Values estimated by a neural network for possibly hypothetical materials (not calculations).

ML-r2SCAN run on Ni3Au4 (I4/mmm) finished: states at Fermi level = 0.74 per eV per atom